Machine-learning estimates, not calculations

Calculations on scandium substituting for gallium paired with a hydrogen interstitial in zinc-blende GaAs with surrogate HSE06 yield a E_B (neutral) of 0.25 eV.
Calculations on diffusing In interstitials, q = +1 in monoclinic HfO2 with ML-r2SCAN yield a migration enthalpy of 2.2 eV.
Calculations on Cl on O's site next to Si on La's site in rhombohedral LaAlO3 with estimated HSE06 yield a binding energy (positive if they attract) (Cl_O(+1) + Si_La(+1) → Cl_O–Si_La(+2)) of 0.7 eV.
Calculations on the first-neighbour pair formed by a single Y atom replacing Be and Si occupying one Be site in wurtzite BeO with estimated HSE06 (remark: shallow levels aren't counted) yield a +3/+1 thermodynamic level (from VBM) of 5.49 eV.
Calculations on a nearest-neighbor pair of Te substituting for S and In in place of one Mo atom in 2H-MoS2 (P63/mmc) with ML-predicted HSE06 yield a Fermi-level-dependent binding energy at the valence band's top of 0.28 eV.
With ML-HSE06, we obtain for a single Al atom replacing Sn next to a single Si atom replacing Sn in cassiterite (SnO2) (remark: shallow levels aren't counted) a +1/0 transition level relative to the CBM (downward) of 2.26 eV.
With ML-predicted HSE06, we obtain for the Fe_Ga-Se_O pair in β-Ga2O3 a complex binding energy for total charge +2 of 0.19 eV.
Calculations on a single Mn atom replacing Ga as a nearest neighbour of Ge substituting for Zn in InGaZnO4 (P2/m) (an ordered alloy) with surrogate HSE06 yield a pair binding energy at total charge +3 of -0.6 eV.
With surrogate HSE06, we obtain for the -1 state of Au(i) in BAs (F-43m) (zinc-blende) a migration barrier of 1.47 eV.
With ML-predicted HSE06, we obtain for substitutional C on the O site directly beside one Zn atom in an interstitial position in B4 ZnO (remark: shallow levels aren't counted) a transition level for +2/+1 relative to the VBM of 0.71 eV.
Calculations on H on Ta moving with a neighbouring V_Ta in WC-type TaN with estimated r2SCAN yield a migration energy of 2.7 eV.
Calculations on a nearest-neighbor pair of interstitial N and a K interstitial in 4H-SiC with ML-estimated HSE06 (remark: shallow levels aren't counted) yield a location of ε(+2/+1) above the valence band edge of 0.47 eV.
With ML-estimated HSE06, we obtain for the O-on-N substitution and substitutional Zr on the Al site on neighbouring sites in wurtzite AlN a defect-pair binding energy for O_N(+1) + Zr_Al(-1) → O_N–Zr_Al(0) of 1.37 eV.
Calculations on Sn on Si's site next to interstitial K in β-Si3N4 with surrogate HSE06 yield a charge-neutral pair binding energy of 1.3 eV.
With estimated HSE06, we obtain for Mn in interstitial configuration [0] in HfSiO4 (I41/amd) (zircon-type) a hopping barrier for long-range diffusion of 0.56 eV.
With ML-predicted HSE06, we obtain for the first-neighbour pair formed by Be substituting for Ge and an interstitial Co atom in alpha-quartz GeO2 (P3121) a binding energy of the pair in charge state +2 of 1.47 eV.
Calculations on C on N's site next to interstitial K in h-BN (P63/mmc) with ML-HSE06 yield a binding energy (positive if they attract) (C_N(-1) + K_i(+1) → C_N–K_i(0)) of 1.65 eV.
Calculations on a nearest-neighbor pair of an extra, interstitial Li atom and Ta at a Zn site in zinc-blende ZnTe with ML-predicted HSE06 yield a E_B (neutral) of 0.93 eV.
Calculations on the V_Ge defect in the first coordination shell of the Pd_Ge substitutional defect in germanium with estimated HSE06 yield an energy released by the reaction Pd_Ge(0) + v_Ge(-2) → Pd_Ge–v_Ge(-2) of 2 eV.
With ML-estimated HSE06, we obtain for manganese at an interstitial site next to vanadium at an interstitial site in hexagonal gallium nitride a pairing energy (Mn_i^2+ + vanadium_i^2+ -> (Mn_i-vanadium_i)^4+, positive means attraction) of -0.96 eV.
With estimated HSE06, we obtain for one Be atom in place of a host In atom next to Se on the O sublattice in bixbyite In2O3 (Ia-3) an association energy for Be_In(+1) + Se_O(+2) → Be_In–Se_O(+3) of 3.09 eV.
Calculations on Na occupying one Al site next to substitutional S on the O site in α-Al2O3 with estimated HSE06 (remark: shallow levels aren't counted) yield a transition level above valence band (+3/+2) of 1.16 eV.
With ML-predicted r2SCAN, we obtain for As(i)^+2 in zinc-blende ZnSe a long-range migration barrier of 0.67 eV.
With surrogate HSE06, we obtain for Si on W's site next to a vacancy of W in bulk 2H-WS2 a defect-pair binding energy for Si_W(0) + v_W(0) → Si_W–v_W(0) of 0.88 eV.